Output of a DFT surrogate for possibly hypothetical materials (not calculations).

According to ML-DFT-r2SCAN, Tl<sub>2</sub>OI in C2/c has a r2SCAN electronic dielectric constant of 6.6.
According to ML-DFT-HSE06, Zn<sub>2</sub>As<sub>2</sub>O<sub>7</sub> in P-1 has an estimated band gap of 3.9 eV.
At the ML-r2SCAN+rVV10 level, amorphous Cu39Si35Hf26 oxide (remark: a learned potential made the glass) shows a ρ of 5.4 g/cm³.
According to ML-r2SCAN with HSE06 band edges, Ge (110) with an YB<sub>12</sub> overlayer (remark: this method failed a lab check) has a barrier height Φ<sub>Bn</sub> of 0.5 eV.
According to ML-RPBE, the (021) surface of TiMo2Cr2 in Cmcm has a RPBE adsorption energy of H of -0.7 eV.
According to ML-r2SCAN+rVV10, TiAl(101) on LaScO3(010) (orthorhombic perovskite structure) (remark: this method failed a lab check) has a work of separation W<sub>sep</sub> of 1.8 J/m^2.
At the ML-DFT-r2SCAN level, a (1 1 0)-oriented surface of Fe<sub>7</sub>Ti<sub>3</sub>TaH<sub>7</sub> in P-4 shows a work function φ of 4.1 eV.
According to ML-DFT-HSE06, NiVO<sub>4</sub>·H<sub>2</sub>O in P-1 has an optical dielectric constant of 3.8.
At the ML-r2SCAN with HSE06 band edges level, the Se vacancy in VK<sub>3</sub>O<sub>3</sub>Se in Pmmn (remark: further charges may be stable) shows a charge-state transition level (0/+) referenced to the VBM of 2.5 eV.
At the ML model of a dielectric-dependent hybrid+SOC level, PbZr0.25Ti0.75O3/Ba0.5Pb0.5Hf0.75Ti0.25O3 on Sr0.5Pb0.5Sn0.5Ti0.5O3(001) (remark: this method failed a lab check) shows a ΔE<sub>c</sub> (Ba<sub>0.5</sub>Pb<sub>0.5</sub>Hf<sub>0.75</sub>Ti<sub>0.25</sub>O<sub>3</sub> relative to PbZr<sub>0.25</sub>Ti<sub>0.75</sub>O<sub>3</sub>) of 0.8 eV.
At the ML-r2SCAN+rVV10 level, C<sub>14</sub>H<sub>20</sub>O<sub>2</sub>Se in P1 shows an electron effective mass m* of 6 m_e.
At the ML-r2SCAN+rVV10 with HSE06 band edges level, Fm-3m Ag(100) on Pnma Sr3GeO(100) (remark: this method failed a lab check) shows a barrier height Φ<sub>Bn</sub> of 0.8 eV.